Estimated by a model fitted to DFT

formula	method	remark	work of separation [J/m²]
cubic SiC$_{2}$N$_{4}$(110) grown on cubic CeO$_{2}$(110)	estimated r2SCAN+rVV10	-	0.6
cubic antiperovskite Na$_{3}$OCl(110) grown on rhombohedral CsICl$_{2}$(01$\bar{1}$2)	estimated r2SCAN+rVV10	-	0.3
Sr(001)–rutile-type SiO$_{2}$(110) interface	estimated r2SCAN+rVV10	this method failed a lab check: a work of adhesion's change between two substrates	1.3
B2 NdZn(100) grown on cubic ZnS(110)	estimated r2SCAN+rVV10	this method failed a lab check: work of separation	2
cubic RhSi(110) grown on cubic AlP(110)	estimated r2SCAN+rVV10	this method failed a lab check: work of separation	1.5
hexagonal Mg(10$\bar{1}$0) grown on orthorhombic CsCuO(100)	estimated r2SCAN+rVV10	this method failed a lab check: work of separation	0.7
Fm-3m HfN(100) on P-3m1 Ta2C(10-10)	estimated r2SCAN+rVV10	-	4.2
I41md NbP(001) on P4/mmm FePt(101)	estimated r2SCAN+rVV10	-	4.4
C15 PrPt$_{2}$(100) grown on trigonal Ta$_{2}$C(01$\bar{1}$1)	estimated r2SCAN+rVV10	-	3.6
cubic Cu$_{3}$TaS$_{4}$(110) grown on tetragonal BiOF(001)	estimated r2SCAN+rVV10	-	0.5
tetragonal SnO$_{2}$(100) grown on cubic CdF$_{2}$(110)	estimated r2SCAN+rVV10	-	1.3
cubic K$_{2}$SiF$_{6}$(111) grown on trigonal MgO$_{2}$H$_{2}$(0001)	estimated r2SCAN+rVV10	-	0.4
C2/c Cu6Sn5(100) on Fd-3m ZnAl2S4(110)	estimated r2SCAN+rVV10	this method failed a lab check: work of separation	0.8
Fm-3m Co(100) on P63/mmc ZrNi3(10-11)	estimated r2SCAN+rVV10	-	4
tetragonal TiAlN$_{2}$(001) [rock salt (100)] grown on tetragonal Ba$_{4}$As$_{2}$O(001)	estimated r2SCAN+rVV10	this method failed a lab check: work of separation	0.8
Au(001) on MgB2(10−11) (aluminium diboride structure)	estimated r2SCAN+rVV10	this method has passed no lab check, and failed one on pairs that react	2.5
trigonal BaZnO$_{2}$(01$\bar{1}$2) grown on orthorhombic SrN$_{6}$(001)	estimated r2SCAN+rVV10	-	0.7
rhombohedral CdCl$_{2}$(0001) grown on cubic K$_{2}$PdCl$_{6}$(110)	estimated r2SCAN+rVV10	-	0.1
hexagonal Zn(0001) grown on TiSi$_{2}$(001) (Fddd)	estimated r2SCAN+rVV10	-	1.9
hexagonal Tc(0001) grown on tetragonal SnO$_{2}$(110)	estimated r2SCAN+rVV10	this method failed a lab check: work of separation	2.1
tetragonal CuMnAs(100) grown on rhombohedral RbPrSe$_{2}$(0001)	estimated r2SCAN+rVV10	this method failed a lab check: work of separation	0.3
F-43m ScAuSn(100) on Pnma BaH2(001)	estimated r2SCAN+rVV10	-	1.2
H-phase Ti$_{2}$AlN(10$\bar{1}$0) grown on trigonal TiS$_{2}$(0001)	estimated r2SCAN+rVV10	this method failed a lab check: work of separation	1.4
monoclinic In$_{2}$Ge$_{2}$O$_{7}$(111) grown on tetragonal BaTe$_{2}$(100)	estimated r2SCAN+rVV10	-	0.8
hexagonal Sm(0001) grown on orthorhombic LaGaO$_{3}$(110)	estimated r2SCAN+rVV10	this method failed a lab check: work of separation	2.3
cubic BaMoO$_{3}$(111) grown on 1:2 ordered perovskite Ba$_{3}$MgNb$_{2}$O$_{9}$(0001)	estimated r2SCAN+rVV10	this method failed a lab check: work of separation	2.5
bct In(001) grown on tetragonal Fe$_{2}$B(211)	estimated r2SCAN+rVV10	-	2.2
ZrPtGe (001) grown on Tl2PtCl6 (111)	estimated r2SCAN+rVV10	this method failed a lab check: work of separation	1.1
6H SiC(0001)B grown on trigonal MgCl$_{2}$(0001)	estimated r2SCAN+rVV10	-	0.3
TiAl(101) on Mo5Si3(101) (W5Si3 structure)	estimated r2SCAN+rVV10	this method has passed no lab check, and failed one on pairs that react	4
tetragonal NbAs(103) grown on trirutile-type MgTa$_{2}$O$_{6}$(100)	estimated r2SCAN+rVV10	this method failed a lab check: work of separation	0.5
Fm-3m Cu(110) on P4/mmm MnIr(112)	estimated r2SCAN+rVV10	-	3.6